| compound | symmetry | system | method | remark | result |
|---|---|---|---|---|---|
| rhombohedral zinc metastannate | R3c | N at the O position | ML-HSE06 | further charges may be stable | (+1/0) donor level above the valence band 0.93 eV |
| Sr0.5Ca0.5O1.5Sm0.17/gallium nitride heterojunction | - | - | ML-r2SCAN with hybrid band edges | a learned potential made the glass; this method failed a lab check; 4f levels left out | electron barrier height 1.24 eV |
| Mg2ZnOS2 | Cmc21 | (310) surface, from the bulk band edges | ML-HSE06 | - | ionization potential 6.93 eV |
| Fe2Be2Ga | I4/mmm | (100) surface | ML-RPBE | - | energy of hydrogen adsorption with the revised Perdew–Burke–Ernzerhof (RPBE) functional -0.41 eV |